This document contains no calculations or measurements, only machine-learned estimates of what each named method would give. Some random noise has been added.

Entry for the Bi(0001)/W-terminated W2B(001) (CuAl2 type) boundary decorated with an amount of C equivalent to 0.43 ML (remark: not checked against measurements): estimated r2SCAN meta-GGA work of separation (relaxed, with the impurity staying on whichever surface gives the lower energy) = 1.66 J/m2.
At the estimated HSE06 hybrid DFT level, the E<sub>bind</sub> (neutral defects, positive means attraction) for N on Si's site next to interstitial F in zinc-blende SiGe (F-43m, an ordered alloy) is 1.81 eV.
The estimated r2SCAN meta-GGA functional places the interface segregation energy (referenced to the dopant inside the semiconductor, negative if the best interface site attracts it) for one Mo atom in an interstitial position at the buried interface of ScGe-covered Si(001) (remark: an idealized interface) at about -2.8 eV.
The estimated r2SCAN meta-GGA data give the work of adhesion (energy per area to part the interface into relaxed surfaces, leaving the impurity where the energy is lower) for a layer of Hf(0001) on a substrate of Mo-terminated Mo3Si(110) (A15 type) with 12.9 atoms of N per square nanometre sandwiched between them (remark: not checked against measurements) as about 3.0 J/m2.
For the (Nb_Si + Sc_Si) complex in 3C-SiC, the binding energy (neutral pair from neutral constituents, positive means attraction) at the estimated HSE06 hybrid DFT level of theory is 2.2 eV.
Based on estimated HSE06 hybrid DFT, the Eb for neutral pair from neutral constituents (energy cost of separating the pair) for a bromine–bromine defect pair (Br_Sb–Br_Sb) in zinc-blende gallium(III) antimonide (F-43m) is estimated at about 0.5 eV.
For the Ag(001)/TaSi2(11-21) (C40 type) boundary decorated with 13.0 atoms/nm² of S (remark: this method has passed no lab check, and failed one on pairs that react), the relaxed work of separation (impurity left on the energetically preferred surface) expected from estimated r2SCAN+rVV10 is 0.9 J/m2.
The dopant segregation energy (best interface site relative to the semiconductor interior, negative if the interface is preferred) for S occupying one Si site at the plane of contact between amorphous Ta0.7Ga0.3O2.2 and Si(001) (remark: an idealized interface; a learned potential made the glass), according to estimated r2SCAN meta-GGA, is about -0.8 eV.
